A fitted model's guesses (not simulated directly).

Al3 O6 Tc1 [P2/c]; ML-r2SCAN (remark: without LO-TO splitting); top zone-centre optical mode: 825 cm⁻¹
F4 Rb1 Rh1 [P2₁/m]; ML-r²SCAN+U (remark: without LO-TO splitting); top zone-centre optical mode: 582 cm⁻¹
Ce3 Ni4 O12 Th1 [Cm]; ML-r2SCAN (remark: without LO-TO splitting); top zone-centre optical mode: 618 cm⁻¹
SmAlO3 [Pnma]; ML-r2SCAN (remark: without LO-TO splitting); top zone-centre optical mode: 757 cm⁻¹